Approximate values from a learned model (not first-principles results):

1. a-Sn0.9Nb0.1O2.05/4H-SiC interface: ML-r²SCAN with hybrid band edges (remark: a learned potential made the glass; this method failed a lab check) electron barrier -1.75 eV
2. a-Ta0.9Si0.1O1.49N0.64/GaN interface: ML-r²SCAN with hybrid band edges (remark: a learned potential made the glass; this method failed a lab check) electron barrier 0.72 eV